{"compound": "Ga4Ir3Pd", "space_group": "P4/mmm", "method": "ML-r2SCAN", "magnetization [T]": 0.044}